Surrogate-model predictions for materials that may not exist

With ML-r²SCAN, we obtain for Zr4ZnCBi (Cmcm, orthorhombic) a reflectance at the dip of 43 %. With ML-r²SCAN, we obtain for In2Ga4O9 (I41/amd, tetragonal) a ν of the strongest IR band of 420 cm-1.